Estimates for ideal, clean interfaces

BaSrTi$_2$O$_6$(100) [perovskite (110)]/rhombohedral MoS$_2$(0001) by ML-estimated r2SCAN+rVV10 => ideal work of separation 0.4 J/m^2
Pbcn V2C(010) on Pm-3m FeCo(110) by ML-estimated r2SCAN+rVV10 => ideal work of separation 4.6 J/m^2
Pt$_2$Si(100)/CsF(100) by ML-estimated r2SCAN+rVV10 (remark: this method failed a lab check: work of separation) => ideal work of separation 0.4 J/m^2
Ir(001) on LaAlO$_3$(10$\bar{1}$4) by ML-estimated r2SCAN+rVV10 (remark: this method failed a lab check: a work of adhesion's change between two substrates) => ideal work of separation 1.8 J/m^2
Tm(10$\bar{1}$0)/Pd$_2$B(101) by ML-estimated r2SCAN+rVV10 => ideal work of separation 3.8 J/m^2
ZrSe$_2$(0001)/RbHoO$_2$(10$\bar{1}$1) by ML-estimated r2SCAN+rVV10 => ideal work of separation 0.3 J/m^2
PdHg(101)/RbTmS$_2$(10$\bar{1}$1) by ML-estimated r2SCAN+rVV10 (remark: this method failed a lab check: work of separation) => ideal work of separation 0.7 J/m^2
P-3m1 BaMg2As2(0001) on Pnma LaYO3(110) by ML-estimated r2SCAN+rVV10 => ideal work of separation 1.2 J/m^2
TmIn$_3$(110)/Al(110) by ML-estimated r2SCAN+rVV10 => ideal work of separation 1.6 J/m^2
I4/mmm In(101) on Fm-3m ScSe(100) by ML-estimated r2SCAN+rVV10 => ideal work of separation 0.9 J/m^2
I4/mcm Ta2Ni(211) on P63/mcm Zr5Al3C(10-11) by ML-estimated r2SCAN+rVV10 => ideal work of separation 4.2 J/m^2
DyH$_2$(110)/BaCu$_2$S$_2$(001) by ML-estimated r2SCAN+rVV10 (remark: this method failed a lab check: work of separation) => ideal work of separation 1.8 J/m^2
Cu$_3$Al(100)/cubic La(100) by ML-estimated r2SCAN+rVV10 => ideal work of separation 2.5 J/m^2
Nb$_3$Si(100)/RbAlF$_4$(001) by ML-estimated r2SCAN+rVV10 (remark: this method failed a lab check: work of separation) => ideal work of separation 0.5 J/m^2
WSi$_2$(001)/Ta$_2$Ni(101) by ML-estimated r2SCAN+rVV10 => ideal work of separation 5.2 J/m^2
NbSb$_2$(20$\bar{1}$)/Ni$_2$Si(001) by ML-estimated r2SCAN+rVV10 => ideal work of separation 2.4 J/m^2
P-3m1 Sc2C(0001) on P-6m2 MoC(10-10) by ML-estimated r2SCAN+rVV10 => ideal work of separation 4.7 J/m^2
Ag(111)/TiCoSb(100) by ML-estimated r2SCAN+rVV10 (remark: this method failed a lab check: work of separation) => ideal work of separation 1.8 J/m^2
AgMg(110) on SrSnO$_3$(001) by ML-estimated r2SCAN+rVV10 (remark: this method failed a lab check: a work of adhesion's change between two substrates) => ideal work of separation 2 J/m^2
SrZrN$_2$(10$\bar{1}$4)/CaSO$_4$(010) by ML-estimated r2SCAN+rVV10 => ideal work of separation 0.6 J/m^2
Ru$_5$Si$_3$(010)/Zr(10$\bar{1}$0) by ML-estimated r2SCAN+rVV10 => ideal work of separation 4.7 J/m^2
TaAs$_2$(20$\bar{1}$)/Na$_2$S(111) by ML-estimated r2SCAN+rVV10 (remark: this method failed a lab check: work of separation) => ideal work of separation 0.4 J/m^2
SrAg$_5$(10$\bar{1}$0)/RuAl(100) by ML-estimated r2SCAN+rVV10 => ideal work of separation 2.8 J/m^2
Ag$_3$Sn(001)/CaSb$_2$O$_6$(11$\bar{2}$0) by ML-estimated r2SCAN+rVV10 (remark: this method failed a lab check: work of separation) => ideal work of separation 1.1 J/m^2